# Surrogate-model predictions for possibly hypothetical materials

We ran ML-RPBE on the (110) surface of Hf3As (space group P42/n) and found that its E_ad of Cl using RPBE is -2.39 eV. We ran ML-r²SCAN on LaAgSeS (space group Cmm2) (at 300 K) and found that its isotopically pure κ_ph is 1.24 W/(m·K). When a tetragonal AgIn5Se8(001)/cubic CoAl2O4(100) heterostructure is calculated with ML-r2SCAN+rVV10 with HSE06 band edges, the E_v(AgIn5Se8) - E_v(CoAl2O4) is 1.27 eV. We ran ML-r2SCAN+rVV10 on amorphous Zr46Zn25In18Ga11 oxide (remark: a learned potential made the glass) and found that its formation energy per atom is -2.75 eV atom⁻¹. We ran an ML model of a dielectric-dependent hybrid + spin-orbit coupling on the junction between β-In0.25Al0.75GaO3 and β-Al1.5In0.25Ga0.25O3, (001) orientation, at the in-plane lattice constant of β-Ga2O3 (remark: this method failed a lab check) and found that its E_c(β-Al1.5In0.25Ga0.25O3) - E_c(β-Al0.75In0.25GaO3) is 0.43 eV. We ran ML-r2SCAN+rVV10 with HSE06 band edges on cubic LaPd3(100) on C-type Lu2Si2O7(110) (remark: this method failed a lab check) and found that its n-type Schottky barrier is 2.15 eV. We ran ML-r²SCAN on Sc and P on each other's sites in ScP (space group Pnma) (charge: 0) and found that its formation energy of a close antisite pair is 7.33 eV. We ran ML-r²SCAN on KCa4Mg2O8 (space group Pmn21) (remark: without LO-TO splitting) and found that its highest Γ-point phonon frequency is 738 cm^-1. When Ba2LaNbO6 (space group C2/m) is calculated with ML-HSE06, the estimated energy gap is 4.60 eV. When Ba2HfSnO6 (space group Fm-3m) is calculated with ML-r²SCAN, the estimated energy gap is 4.81 eV. When v_{O}^× in Mo2NbO6 (space group P-31m) (O-rich limit) is calculated with ML-r²SCAN, the formation energy is 5.31 eV. We ran ML-r2SCAN+rVV10 with HSE06 band edges on a Cu3Au(111) contact to 1L SnO (remark: this method failed a lab check) and found that its n-type Schottky barrier is 1.48 eV.